Learned estimates of DFT results for real and hypothetical materials (not first-principles results).

Task: estimate the ML-DFT-r2SCAN result for a film of Rh3Sn on a-ZrO2 (remark: a learned potential made the glass; this method failed a lab check).
Answer: effective metal work function 4.55 eV

Task: estimate the ML-r²SCAN+rVV10 result for CsBaBi (P-62m).
Answer: estimated VBM–CBM gap 0.66 eV

Q: What does ML-r²SCAN+rVV10 with HSE06 band edges give for Zn (0001) in contact with SnO2-terminated cubic perovskite-type BaSnO3 (001)?
A: The n-type barrier height is -0.11 eV.

Task: estimate the ML-DFT-r2SCAN result for the (100) surface of RaPdSi (Pnma).
Answer: specific surface energy 0.60 J/m2